compound & symmetry & case & theory & remark & result \\
\hline
NiZnO & R$\bar{3}$m & - & ML-r2SCAN, quasi-harmonic to first order & - & r²SCAN orientation-averaged coefficient of linear thermal expansion at 300 K 12 ppm/K \\
Si0.28125Ge0.71875/Cd0.6875Mg0.3125S0.75Te0.25 on Ge(001) & - & - & ML-HSE06 + SOC & this method failed a lab check & conduction-band edge of Cd$_{0.6875}$Mg$_{0.3125}$S$_{0.75}$Te$_{0.25}$ above that of Si$_{0.28125}$Ge$_{0.71875}$ -0.2 eV \\
Ir(111) on InTaO4(−111) (wolframite structure) & - & - & ML-r2SCAN+rVV10 & this method failed a lab check & work of separation (WoS) 1.5 J m⁻² \\
RbMnPaS$_{3}$(130) surface & Cmcm & - & ML-r2SCAN+rVV10 & - & surface energy 0.5 J m⁻² \\
C22H18N4O2 & P-1 & - & ML-HSE06 hybrid DFT & - & predicted band-gap energy 3.1 eV \\
amorphous SiO$_{2}$/HfO$_{2}$ gate stack with 50% Al–50% Sn oxide dipole layer & - & - & ML-r2SCAN meta-GGA & a learned potential made the glass; this method failed a lab check; the HfO2 is largely crystalline & threshold voltage shift 0.05 V \\
BiBCrO$_{6}$ & P4$_{2}$nm & - & ML-r2SCAN meta-GGA & - & bulk modulus K 189 GPa \\
BaSr$_{3}$In$_{2}$O$_{6}$Cl$_{2}$ & Cmm2 & O self-interstitial (O$_\text{i}$), at the defect's most favorable μ limit & ML-r2SCAN with HSE06 band edges & further charges may be stable & ΔH$_{f}$ (E$_{F}$ = E$_{VBM}$ + E$_{g}$/2) 1.3 eV \\
P6$_{3}$/mmc Os(10$\bar{1}$1) deposited on I$\bar{4}$2d CuBSe$_{2}$(110) & - & - & ML-r2SCAN+rVV10 & this method failed a lab check & work of interfacial separation 2.6 J m⁻² \\
Zn$_{10}$Cu$_{7}$Rh$_{2}$Au & P4/mmm & - & ML-r2SCAN meta-GGA & - & predicted band-gap energy 0.0 eV \\
MgNiCrO(PO$_{4}$)$_{2}$ & Pnma & - & ML-r2SCAN+U & - & CBM effective mass 11 m0 \\
Ca2HfV2NiH2O10 & P-1 & - & ML-r2SCAN+U & without LO-TO splitting & top zone-centre optical mode 3189 1/cm \\
film of crystalline W$_{3}$Zr on a-HfO$_{2}$ & - & - & ML-r2SCAN meta-GGA & a learned potential made the glass; this method failed a lab check & effective work function 3.7 eV \\
SiGe (31.25% Ge)/SiGe (75% Ge) interface, (001) orientation, at the in-plane lattice constant of Si$_{0.75}$Ge$_{0.25}$ & - & - & ML-HSE06 + SOC & this method failed a lab check & conduction-band edge of Si$_{0.25}$Ge$_{0.75}$ above that of Si$_{0.6875}$Ge$_{0.3125}$ 0.2 eV \\
LuTaO$_{4}$ & C2/c & Mg-for-Lu substitution (MgLu), at the defect's most favorable μ limit & ML-r2SCAN with HSE06 band edges & further charges may be stable & ΔH$_{f}$ (E$_{F}$ = E$_{VBM}$ + E$_{g}$/2) 0.4 eV \\
amorphous Hf$_{0.6}$Mg$_{0.33}$B$_{0.07}$O$_{1.635}$ & - & - & ML-r2SCAN meta-GGA & a learned potential made the glass & static dielectric constant ε$_{0}$ 16 \\
In0.375Al0.625As0.1875P0.8125/Al0.25Ga0.75As on GaAs(001) & - & - & ML-HSE06 + SOC & this method failed a lab check & valence-band edge of In$_{0.375}$Al$_{0.625}$As$_{0.1875}$P$_{0.8125}$ above that of Al$_{0.25}$Ga$_{0.75}$As -0.6 eV \\
K$_{5}$Y$_{5}$Mg$_{20}$Se$_{18}$S$_{12}$ & Pmna & neutral vacant Se site (VSe), Se-rich & ML-r2SCAN meta-GGA & - & energy of formation 4.4 eV \\
Rb2NaScF6 & P1 & - & ML-r2SCAN meta-GGA & - & ε(0) 7 \\
Ca$_{7}$Cd$_{2}$Zn$_{4}$Hf$_{4}$O$_{21}$ & C2/m & - & ML-r2SCAN meta-GGA & - & bulk modulus K 134 GPa \\
YCu$_{2}$/AlGaN$_{2}$(0001) Schottky junction & - & - & ML-r2SCAN meta-GGA & - & interfacial energy γ 0.2 J m⁻² \\
Pt$_{2}$Ag$_{2}$Au$_{3}$ & C2/m & - & ML-r2SCAN meta-GGA & - & plasma energy 5.6 eV \\
Ba$_{3}$MgSi$_{2}$OsO$_{10}$ & R$\bar{3}$c & - & ML-r2SCAN meta-GGA & - & ε(0) 13 \\
amorphous Si$_{29}$Sn$_{15}$Te$_{56}$ & - & - & ML-r2SCAN+rVV10 & a learned potential made the glass & mass density (ρ) 4.8 g/cm³ \\
TlNbO$_{2}$F$_{2}$ & Pc & - & ML-r2SCAN+rVV10 & - & ε(0) 39 \\
Mg$_{5}$Ti$_{5}$Cr$_{8}$Ir$_{2}$ & Pmmm & - & ML-r2SCAN meta-GGA & - & predicted band-gap energy 0.0 eV \\
Nb$_{6}$V$_{2}$BiSb$_{2}$Mo & Ama2 & - & ML-r2SCAN meta-GGA & - & predicted band-gap energy 0.0 eV \\
amorphous As$_{47}$Se$_{39}$Te$_{14}$ & - & - & an ML model of a learned potential & - & mass density (ρ) 4.5 g/cm³ \\
ScNbCo$_{2}$ & I$\bar{4}$2d & - & ML-r2SCAN meta-GGA & - & formation energy per atom -0.1 eV/atom \\
TlAgCu$_{2}$As$_{2}$S$_{6}$ & I222 & temperature: 300 & ML-r2SCAN meta-GGA & - & isotopically pure average lattice thermal conductivity at 300 K (r2SCAN, BTE) 0.4 W/mK \\
FrGd$_{2}$F$_{7}$ & P2/m & - & ML-r2SCAN meta-GGA & - & CBM effective mass 22 m0 \\
TaPd$_{6}$Sn & P4/mmm & - & ML-r2SCAN meta-GGA & - & bulk modulus K 191 GPa \\